We used a machine-learned model to estimate what the named method would give for every value below; these are not calculations or measurements. Some random noise has been added.

System: a pair made of a missing Zn atom and interstitial Na in zinc-blende ZnS (F-43m); functional: ML-hybrid DFT (HSE06); binding energy (positive if they attract) (between neutral defects): 5.1 eV.
According to ML-DFT (r2SCAN), the segregation energy (best interface site versus semiconductor bulk, negative values favour pile-up) for an extra B atom between lattice sites at the interface that SiGe (110) forms with CoSi (remark: an idealized interface) equals -3.7 eV.
Going by ML-hybrid DFT (HSE06), the E_b for neutral pair from neutral constituents (positive = bound) for Ca on Si's site next to S on Si's site in zinc-blende SiGe (F-43m, an ordered alloy) should be 1.8 eV.
The predicted relaxed separation energy per unit area for RuAl (110) on β-gallia-type Al₂O₃ (100) with 5.1e14 atoms/cm² of Si trapped beneath the film (remark: this method failed a lab check: a work of adhesion's change between two substrates), using ML-r²SCAN+rVV10, is 0.3 J m-2.
